Surrogate-model predictions

We ran ML-r2SCAN+rVV10 on Cmcm NiB(111) on Fd-3m Si(111) (remark: this method failed a lab check: work of separation) and found that its work of separation is 2.51 J/m².
We ran ML-r2SCAN+rVV10 on P63/m Ti3Se4(10-10) on Pnma TiSi(001) and found that its work of separation is 1.69 J/m².
When cubic trimolybdenum silicide (110)/cubic ScNi₂ (100) is calculated with ML-r2SCAN+rVV10, the work of separation is 4.07 J/m².
When tetragonal MnPd (001)/tetragonal CaGeN₂ (001) is calculated with ML-r2SCAN+rVV10 (remark: this method failed a lab check: work of separation), the work of separation is 2.94 J/m².
We ran ML-r2SCAN+rVV10 on the ruthenium aluminide (110)/O-ended PtCoO₂ (011̄1) (delafossite type) interface (remark: this method has passed no lab check, and failed one on pairs that react) and found that its work of separation is 2.93 J/m².
When tetragonal PdHg (110)/trigonal samarium oxysulfide (0001) is calculated with ML-r2SCAN+rVV10 (remark: this method failed a lab check: work of separation), the work of separation is 0.73 J/m².
We ran ML-r2SCAN+rVV10 on P63/mmc K3Sb(10-10) on R3m InSe(0001) and found that its work of separation is 0.28 J/m².
We ran ML-r2SCAN+rVV10 on Pm-3m TmTl(110) on I4/mcm Ba3SiO5(110) (remark: this method failed a lab check: work of separation) and found that its work of separation is 1.63 J/m².
When orthorhombic platinum silicide (011)/cubic sodium hydride (100) is calculated with ML-r2SCAN+rVV10 (remark: this method failed a lab check: work of separation), the work of separation is 1.09 J/m².
When Pnma NiGe(001) on P6/mmm YGa2(10-11) is calculated with ML-r2SCAN+rVV10, the work of separation is 2.24 J/m².
We ran ML-r2SCAN+rVV10 on trigonal ditantalum nitride (0001)/cubic iron(II,III) oxide (111) and found that its work of separation is 4.11 J/m².
We ran ML-r2SCAN+rVV10 on tetragonal dimolybdenum nitride (001)/tetragonal TiAlN₂ (001) [rock salt (100)] and found that its work of separation is 4.35 J/m².